Compound & Space group & Case & Functional & Surface energy σ [J/m^2] \\
\hline
Sr6Zn2N & Fm-3m & (110) surface & ML-DFT (r2SCAN) & 0.48 \\
ScTi5O3 & C2/m, no. 12 & (10-1) surface & ML-DFT (r2SCAN) & 1.81 \\
Ba2YIrO6 & P2_1/c, no. 14 & (001) surface & ML-DFT (r2SCAN) & 1.22 \\
Ca2BiTaO6 & P2_1/c, no. 14 & (100) surface & ML-DFT (r2SCAN) & 0.77 \\